formula	functional	remark	interface separation energy [J m-2]
Tl(0001)/IrSi(011) (MnP structure) interface	ML-r2SCAN+rVV10	this method failed a lab check	1.54